- CoMg₃O₄(010) (space group Cmmm): ML-DFT (r2SCAN) ionization energy 3.8 eV
- Nb(110) on YAlO3(010) (orthorhombic perovskite structure): ML-r2SCAN+rVV10 with HSE06 band edges electron barrier 3.4 eV
- interface of Ba₀.₅Pb₀.₅Ti₀.₅Ge₀.₅O₃ with Sr₀.₅Ca₀.₅Hf₀.₂₅Sn₀.₇₅O₃, strained to LaGaO₃ (001): an ML model of a dielectric-dependent hybrid + SOC (remark: this method failed a lab check) electron barrier from the first layer into the second 0.8 eV
- AsNi₅Tl(001) (space group P4/mmm): ML-DFT (r2SCAN) adsorption energy of H by r2SCAN -0.8 eV
- Bi₃PbTe₂(0001) (space group P-3m1): ML-r2SCAN+rVV10 work function 4.3 eV
- La4NiSb5 (space group P4/nmm): ML-r2SCAN+rVV10 predicted band gap 0.0 eV
- TbCuS2 (space group P4/nmm), (102) surface: an ML model of the study of adsorption in HSE06+D4 (starting from r2SCAN's structures) adsorption energy of H by HSE06+D4 0.8 eV
- amorphous Co–Si–B alloy (70 at.% Co, 22 at.% Si and 8 at.% B): ML-DFT (r2SCAN) (remark: a learned potential made the glass) density 7.6 g/cm³
- Co3ZnGa3 (space group Pmc21), (010) surface: ML-DFT (r2SCAN) surface energy 1.5 J/m²
- P4/mmm CuAu(001) on Fm-3m Co2FeAl(100): ML-r2SCAN+rVV10 (remark: this method failed a lab check) work of separation 4.3 J/m²
- amorphous silicon yttrium strontium titanium oxide (Y/(Si+Y+Sr+Ti) = 0.28, Sr/(Si+Y+Sr+Ti) = 0.18, Ti/(Si+Y+Sr+Ti) = 0.15): ML-r2SCAN+rVV10 (remark: a learned potential made the glass) formation energy -3.4 eV/atom
- a-Ga–Ge–Si–Se (27 at.% Ga, 9 at.% Ge, 18 at.% Si and 46 at.% Se): an ML model of a learned potential density 4.2 g/cm³
- amorphous lanthanum aluminum silicon oxide (Al/(La+Al+Si) = 0.21, Si/(La+Al+Si) = 0.15): ML-hybrid DFT (HSE06) (remark: a learned potential made the glass) predicted gap with tail states 5.2 eV
- NbNi/SiO₂: ML-DFT (r2SCAN) (remark: a learned potential made the glass; this method failed a lab check) effective work function 4.1 eV
- Dy₃LiS₇Si (space group P6₃): ML-DFT (r2SCAN) static dielectric constant 15
- Co2NiCu (space group Pm-3m): ML-DFT (r2SCAN) bulk modulus 198 GPa